Output of a DFT surrogate (not simulated directly)

Formula & Symmetry & Theory & Imaginary part of the dielectric constant at a wavelength of 633 nm \\
\hline
Zr$_{3}$NbO & Cmcm & ML-DFT (r2SCAN) & 24.4 \\
Sc$_{4}$Pt$_{5}$Al & P4/mmm & ML-DFT (r2SCAN) & 8.8 \\